Formula  Method  Remark  Conduction-band edge of AlAs0.0625P0.9375 above that of In0.125Ga0.875As [eV]
In0.125Ga0.875As/AlAs0.0625P0.9375 on InP(001)  ML-HSE06 with spin–orbit coupling  this method failed a lab check  0.1